According to ML-r2SCAN+rVV10, CuZn(110) bonded to molybdenum disilicide-type WSi2(101) (remark: this method failed a lab check) has a work of separation (WoS) of 2.9 J m-2.

At the ML-DFT-r2SCAN level, TiBaSiO5 (C2/c) (remark: without LO-TO splitting) shows a highest phonon wavenumber at q = 0 (without LO–TO splitting) of 968 cm⁻¹.

At the ML-DFT-r2SCAN level, amorphous SiO2/HfO2 with an oxide layer of 50% Tb and 50% W (remark: a learned potential made the glass; this method failed a lab check; the HfO2 is largely crystalline) shows a ΔVth of -0.23 V.

At the ML-DFT-r2SCAN level, MgCaH4 (Cmc2_1) shows an isotope-pure κph at T = 300 K, averaged over directions (BTE, r2SCAN) of 5 W/(m·K).

At the ML-r2SCAN+rVV10 level, a-Sn0.39As0.18Sb0.13Te0.3 (remark: a learned potential made the glass) shows a Young's modulus of 30 GPa.

At the ML-DFT-r2SCAN level, ordered Sr1.5Ca0.5Sn (Ibam) shows a shear modulus G of 17 GPa.

According to ML-r2SCAN+rVV10, amorphous Si43Fe57 at 2.347 g/cm³ (remark: a learned potential made the glass) has a Young's modulus of 188 GPa.

At the ML-DFT-r2SCAN level, Ag9Ni9CuGa29Sr3(0 0 1) (Pmm2) shows a WF of 3.3 eV.

According to ML-DFT-HSE06, VCs2S2Se (C2/m) has a predicted bandgap energy of 2.2 eV.

According to ML-r2SCANh, MoTiZnO6 (P-42_1m) has a high-frequency dielectric constant of 5.8.

According to ML-DFT-r2SCAN, GaMgSc2C (P4/mmm) has a compression modulus of 95 GPa.

According to ML-DFT-r2SCAN, the (-111) surface of MnFe4Ru8Pt4Rh5 (P1) has a surface energy of 2.4 J m-2.

At the ML-DFT-r2SCAN level, the (010) surface of Na5ReO6 (C2/m) shows a VBM depth below vacuum of 4.2 eV.

At the ML-r2SCAN+rVV10 level, SnTeS (R3m) (evaluated at temperature T = 300 K) shows a lattice contribution to thermal conductivity in the isotopically pure limit of 4 W/(m·K).

According to ML-DFT-HSE06, BaCu3P2WO12 (P2_1/c) has a predicted bandgap energy of 3.7 eV.

According to ML-r2SCAN+rVV10, Au(110)/1L-HfS2 has an ideal work of separation (unrelaxed) of 0.7 J m-2.

According to ML-r2SCAN with HSE06's shift, a-Al0.43Ti0.33Hf0.16La0.08O1.745 (remark: a learned potential made the glass; this method failed a lab check) has a predicted E_Tauc of 4.4 eV.

According to ML-DFT-r2SCAN, Sn4B2As2Pt13Au2 (R-3m) has an E_form of -0.3 eV/atom.

At the ML-DFT-r2SCAN level, a-Sb0.65Se0.35 (remark: a learned potential made the glass) shows a dielectric constant κ (static) of 41.

At the ML-DFT-r2SCAN level, a-Y0.15B0.85 (remark: a learned potential made the glass; the modulus is about 15% above a fully relaxed glass's) shows a Young's modulus of 192 GPa.

At the ML-DFT-r2SCAN level, crystalline MgWN2 on top of a-HfO2, with 4.5 O/nm² at the interface (remark: a learned potential made the glass; this method failed a lab check) shows an effective gate work function φm,eff of 4.4 eV.

According to ML-r2SCAN+rVV10, a-Al0.45Nb0.3Sr0.25O1.675 (remark: a learned potential made the glass) has a density ρ of 4.0 g cm⁻³.

According to ML-DFT-HSE06, C on the O site in Li2Mg2S3O12 (Pbcn) (remark: further charges may be stable) has a (0/−) charge transition level above the VBM of 4.9 eV.

At the ML-DFT-PBEsol level, LaCo2Re2 (I4/mmm) shows a room-temperature resistivity of 44 micro-ohm cm.